Calculated results with some random noise added

According to approximate HSE, a scandium atom occupying a silicon lattice site neighboring a vanadium atom occupying a silicon lattice site in 4H-SiC has an E_c − ε(-/2-) of 0.12 eV.
According to approximate HSE06, a complex of an Ag atom occupying a Zn site and a H atom at an interstitial site in zinc-blende ZnS has a 0/-2 level below the conduction band minimum of 0.23 eV.